Machine-learning estimates, not calculations

At the ML-estimated r²SCAN+rVV10 level, BaNb4O6 (001)/neodymium scandate (101) (remark: this method failed a lab check: work of separation) shows a work of separation (WoS) of 2.1 J/m2. At the ML-estimated r²SCAN+rVV10 level, MgPd (100)/Ti3AlC (100) shows a work of separation (WoS) of 3.5 J/m2.